Estimates for ideal, clean interfaces

| Crystal | Theory | Remark | Result |
|---|---|---|---|
| Ru-terminated RuSi(111) covered by Fe(110) | estimated r2SCAN+rVV10 | this method has passed no lab check, and failed one on pairs that react | work of separation (WoS) 3.84 J m⁻² |
| film of cubic CdTe(110) on cubic TiNiSn(110) | estimated r2SCAN+rVV10 | - | work of interfacial separation 1.4 J m⁻² |